| Compound | Space group | Case | Theory | Result |
|---|---|---|---|---|
| MgZn2S3 | Fdd2, no. 43 | (100) face | an ML model of the study of adsorption in HSE06 (starting from r²SCAN's structures) | hybrid-DFT (HSE06) adsorption energy for *H 1.77 eV |
| NaMn3I4 | I4/mmm, no. 139 | (101) face | an ML model of the study of adsorption in HSE06+D4 (starting from r²SCAN+rVV10's structures) | E_ads of CO (HSE06+D4) -0.49 eV |